According to ML-r²SCAN with HSE06 band edges, MgB2 on a Si (001) substrate, with segregated Sc (remark: this method failed a lab check) has an n-type SBH of 0.3 eV.
At the ML-r²SCAN level, PdSn4 on a GaN (000-1) substrate shows an interface energy E_int of 1.3 J m-2.